Estimates, from a fitted model

Table. ML-estimated band gap [eV].
Ba1.812F0.3H2.318Br, 3.6
CdBaGeS4, 3.3
Cu5V3GaO14, 1.9
Ag3In6Li3GeSe14, 1.6
BiHfSe3, 0.53
Y6Cu3Si6H4O26, 3.6
CdNd2BaS5, 2.4
Cs3SbS3, 2.9
Al2CuSe4, 1.7
CsZr1.04W0.96O6, 3.6
Cu0.88Ag0.1InTe1.9Se0.1, 0.9
FeNaRb2Cl6, 2.2
Sr3Y3Lu4Ag3S15, 2.3
TiCGe2O8, 4.0
CeLi2As2, 0.74
AgYb2I7, 2.4
AuIn5O8, 2.6
Ni0.994Re0.006O, 3.7
Ag2Si2Cd3S8, 2.7
Sn0.95Ge0.05Se, 0.8
BAs0.72Bi0.28, 1.3
Na4Mg0.89Zn0.11P2, 1.6
EuGd2PtO4.94S0.06, 1.6
Zr0.95Hf0.05O2, 5.3